These calculated values have been blurred a little, so none is exact

At the approximate DFT-HSE06 level, Nb on Hf's site next to interstitial H in monoclinic HfO2 in P21/c shows a binding energy (positive if they attract) (Fermi level at the host's own trapped hole's level) of 0.2 eV.